Estimated by a model fitted to DFT

compound; symmetry; case; method; result
low quartz (SiO2); -; pair made of a Ga atom occupying a Si lattice site and a vanadium interstitial; ML-HSE06; binding energy of the complex (> 0 is attractive) for neutral defects 5.7 eV
diamond cubic Si; -; Bi–Cr defect pair (Bi(Si)–Cr(i)); estimated HSE06; binding energy of the complex (> 0 is attractive) for E_F at midgap -0.27 eV
monoclinic HfO2; -; Na–Cu defect pair (Na(Hf)–Cu(i)); ML-HSE06; binding energy of the complex (> 0 is attractive) for Na(Hf)³⁻ + Cu(i)²⁺ → (Na(Hf)-Cu(i))⁻ 2.31 eV
wurtzite GaN; -; La–Nb defect pair (LaGa–NbGa); ML-estimated HSE06; binding energy of the complex (> 0 is attractive) for La(Ga)⁰ + Nb(Ga)⁺ → (La(Ga)-Nb(Ga))⁺ 0.29 eV
sapphire (Al2O3); -; Te–Y defect pair (TeO–YAl); ML-HSE06; binding energy of the complex (> 0 is attractive) for E_F at midgap 0.37 eV
3C-SiC; F-43m, No. 216; Al–Mg defect pair (AlSi–MgC); ML-estimated HSE06; binding energy of the complex (> 0 is attractive) for Al(Si)⁻ + Mg(C)⁺ → (Al(Si)-Mg(C))⁰ 1.18 eV
IGZO; P2/m; K replacing Zn next to a Zn antisite on the Ga site, an ordered alloy; ML-HSE06; binding energy of the complex (> 0 is attractive) for E_F at the CBM -0.38 eV
diamond-cubic Ge; -; Ag–In defect pair (AgGe–InGe); ML-predicted HSE06; binding energy of the complex (> 0 is attractive) for neutral defects 0.79 eV
β-Si3N4; P6_3/m, No. 176; La–vacancy defect pair (LaSi–VSi); ML-HSE06; binding energy of the complex (> 0 is attractive) for La(Si)⁻ + V(Si)²⁻ → (La(Si)-V(Si))³⁻ 1.02 eV
zinc-blende GaAs; F-43m; Sb on Ga's site next to interstitial Cu; ML-estimated HSE06; binding energy of the complex (> 0 is attractive) for neutral defects 0.91 eV
cassiterite (SnO2); -; Ca–Zn defect pair (CaSn–ZnSn); ML-HSE06; binding energy of the complex (> 0 is attractive) for Ca(Sn)⁻ + Zn(Sn)⁰ → (Ca(Sn)-Zn(Sn))⁻ 1.39 eV
rhombohedral perovskite LaAlO3; -; C–Li defect pair (CAl–LiLa); ML-HSE06; binding energy of the complex (> 0 is attractive) for E_F at the VBM 0.64 eV
anatase TiO2; I41/amd; Be on Ti's site next to interstitial Li; estimated HSE06; binding energy of the complex (> 0 is attractive) for Be(Ti)⁰ + Li(i)⁺ → (Be(Ti)-Li(i))⁺ 0.71 eV
tetragonal SnO; -; Cu–vacancy defect pair (CuSn–VSn); surrogate HSE06; binding energy of the complex (> 0 is attractive) for Cu(Sn)⁺ + V(Sn)²⁻ → (Cu(Sn)-V(Sn))⁻ 0.95 eV
bixbyite In2O3; Ia-3; I on O's site next to interstitial Li; ML-estimated HSE06; binding energy of the complex (> 0 is attractive) for I(O)³⁺ + Li(i)⁺ → (I(O)-Li(i))⁴⁺ -0.68 eV
wurtzite ZnO; P6_3mc, No. 186; Cl–Sc defect pair (ClO–ScZn); ML-estimated HSE06; binding energy of the complex (> 0 is attractive) for Cl(O)⁺ + Sc(Zn)⁺ → (Cl(O)-Sc(Zn))²⁺ -0.75 eV
monoclinic ZrO2; -; Si–Zn defect pair (SiZr–ZnZr); surrogate HSE06; binding energy of the complex (> 0 is attractive) for Si(Zr)⁺ + Zn(Zr)⁺ → (Si(Zr)-Zn(Zr))²⁺ 0.65 eV
zinc-blende InP; -; Mg–Mn defect pair (Mg(In)–Mn(i)); ML-predicted HSE06; binding energy of the complex (> 0 is attractive) for Mg(In)⁻ + Mn(i)²⁺ → (Mg(In)-Mn(i))⁺ 0.93 eV
cubic Sc2O3; -; Mg–Li defect pair (Mg(Sc)–Li(i)); estimated HSE06; binding energy of the complex (> 0 is attractive) for neutral defects 5.38 eV
hafnon (HfSiO4); -; Be–Fe defect pair (BeSi–FeHf); surrogate HSE06; binding energy of the complex (> 0 is attractive) for Be(Si)²⁻ + Fe(Hf)²⁻ → (Be(Si)-Fe(Hf))⁴⁻ -1.45 eV
monoclinic Ga2O3; -; Ga–Mn defect pair (Ga(i)–Mn(i)); surrogate HSE06; binding energy of the complex (> 0 is attractive) for Ga(i)³⁺ + Mn(i)⁰ → (Ga(i)-Mn(i))³⁺ 0.44 eV
wurtzite AlN; P6_3mc, No. 186; pair made of a S atom occupying a N lattice site and a vanadium interstitial; surrogate HSE06; binding energy of the complex (> 0 is attractive) for neutral defects 1.06 eV
alpha-quartz GeO2; -; La–Mn defect pair (La(Ge)–Mn(i)); ML-estimated HSE06; binding energy of the complex (> 0 is attractive) for La(Ge)⁰ + Mn(i)²⁺ → (La(Ge)-Mn(i))²⁺ 1.13 eV
zinc-blende GaP; F-43m; vacancy of P next to interstitial C; ML-HSE06; binding energy of the complex (> 0 is attractive) for V(P)⁻ + C(i)⁻ → (V(P)-C(i))²⁻ 2.03 eV